Machine-learning estimates, not calculations

| Crystal | Space group | Case | Functional | Remark | Result |
|---|---|---|---|---|---|
| 4H-SiC | P63mc | Zn on Si's site next to interstitial N | estimated HSE06 | shallow levels aren't counted | donor level (+1/0) below E_c 2.81 eV |
| HfO2 | Pca21 | Na on Hf's site next to W on Hf's site | ML-predicted HSE06 | - | binding energy for Na_Hf[−3] + W_Hf[−3] → (Na_Hf-W_Hf)[−6] (energy released on pairing) -1.15 eV |